Within ML-r2SCAN, crystalline Nb3WC4 on amorphous HfO2 (remark: a learned potential made the glass) is found to have an unrelaxed W$_{sep}$ of 1.57 J m-2. The V$_{Hf}^{0}$ defect in Hf$_{2}$Ge$_{3}$Si in Pmma, No. 51 (Hf-rich limit) was studied in ML-r2SCAN, where its formation energy equals 2.70 eV.